compound  theory  remark  n-type Schottky barrier height [eV]
rhombohedral Pt3Te4(0001) deposited on orthorhombic Ag2GeO3(010)  ML-r2SCAN+rVV10 with HSE06 band edges  this method failed a lab check  0.21